Surrogate-model predictions

P6222 NbSi2(0001) on Pm-3m ScPt3(111)
functional: ML-estimated r2SCAN+rVV10
W_sep: 4.39 J/m2